Output of a DFT surrogate for possibly hypothetical materials:

At the ML-r2SCAN level, CaInAl (space group P63mc) shows an abs. cross section per particle volume (small sphere in water, 700–1350 nm) of 1.75 μm²/μm³. At the ML-r2SCAN level, Ca3Pd7Si4 (space group C2/m, #12) shows an abs. cross section per particle volume (small sphere in water, 700–1350 nm) of 5.82 μm²/μm³. According to ML-r2SCAN, Ti2NbMo5 (space group Pmm2, #25) has an abs. cross section per particle volume (small sphere in water, 700–1350 nm) of 3.69 μm²/μm³. At the ML-r2SCAN level, YMg3Pd12 (space group P4/mmm) shows an abs. cross section per particle volume (small sphere in water, 700–1350 nm) of 6.71 μm²/μm³. According to ML-r2SCAN, Ba3Y9Sb12Ir4 (space group C2/m, #12) has an abs. cross section per particle volume (small sphere in water, 700–1350 nm) of 5.72 μm²/μm³. At the ML-r2SCAN level, Y3Hf2C (space group Cmmm, #65) shows an abs. cross section per particle volume (small sphere in water, 700–1350 nm) of 6.59 μm²/μm³. According to ML-r2SCAN, Sr2Ni5Mg4 (space group C2/m, #12) has an abs. cross section per particle volume (small sphere in water, 700–1350 nm) of 5.99 μm²/μm³. According to ML-r2SCAN, Sc7Ga7Rh4O4 (space group I-4, #82) has an abs. cross section per particle volume (small sphere in water, 700–1350 nm) of 6.46 μm²/μm³. According to ML-r2SCAN, Ba6Ca5Hf7Al21In14 (space group Cm, #8) has an abs. cross section per particle volume (small sphere in water, 700–1350 nm) of 4.29 μm²/μm³. At the ML-r2SCAN level, Fe6Ag2Ge (space group P4/mmm, #123) shows an abs. cross section per particle volume (small sphere in water, 700–1350 nm) of 4.60 μm²/μm³. At the ML-r2SCAN level, Ba2Al3Fe4Co20P8 (space group I4mm, #107) shows an abs. cross section per particle volume (small sphere in water, 700–1350 nm) of 4.56 μm²/μm³. At the ML-r2SCAN level, CaPd2Zn10 (space group Fmmm) shows an abs. cross section per particle volume (small sphere in water, 700–1350 nm) of 2.28 μm²/μm³. At the ML-r2SCAN level, MgTaPd4 (space group C2/m, #12) shows an abs. cross section per particle volume (small sphere in water, 700–1350 nm) of 5.59 μm²/μm³. According to ML-r2SCAN, MgPd6Sb (space group P4/mmm, #123) has an abs. cross section per particle volume (small sphere in water, 700–1350 nm) of 3.65 μm²/μm³. According to ML-r2SCAN, PtPd3P2 (space group Pmmn) has an abs. cross section per particle volume (small sphere in water, 700–1350 nm) of 5.38 μm²/μm³. According to ML-r2SCAN, Ir2ZnAs (space group P4/mmm, #123) has an abs. cross section per particle volume (small sphere in water, 700–1350 nm) of 5.33 μm²/μm³. At the ML-r2SCAN+rVV10 level, Cu2AgSbP (space group R-3m, #166) shows an abs. cross section per particle volume (small sphere in water, 700–1350 nm) of 4.86 μm²/μm³. At the ML-r2SCAN level, Mg2Pt2Ga3 (space group C2/m, #12) shows an abs. cross section per particle volume (small sphere in water, 700–1350 nm) of 5.24 μm²/μm³. According to ML-r2SCAN, Ba3Pd3Ga (space group C2/m) has an abs. cross section per particle volume (small sphere in water, 700–1350 nm) of 7.67 μm²/μm³. According to ML-r2SCAN, TaNb2Ga (space group P42/mmc, #131) has an abs. cross section per particle volume (small sphere in water, 700–1350 nm) of 4.20 μm²/μm³. According to ML-r2SCAN+rVV10, BaPd3Bi3 (space group P63/m) has an abs. cross section per particle volume (small sphere in water, 700–1350 nm) of 6.92 μm²/μm³. According to ML-r2SCAN, ZrNiRhAu (space group Pmmm, #47) has an abs. cross section per particle volume (small sphere in water, 700–1350 nm) of 1.52 μm²/μm³. At the ML-r2SCAN level, CaNi3Ga2 (space group P6/mmm) shows an abs. cross section per particle volume (small sphere in water, 700–1350 nm) of 3.83 μm²/μm³. At the ML-r2SCAN level, La2Mg2Ru (space group C2/c, #15) shows an abs. cross section per particle volume (small sphere in water, 700–1350 nm) of 5.77 μm²/μm³.